formula	symmetry	method	estimated E_gap [eV]
Co2TiMn3B4	Amm2	ML-r²SCAN	0.00
C16H13I2NO	P21/m, No. 11	ML-r2SCAN+rVV10	2.54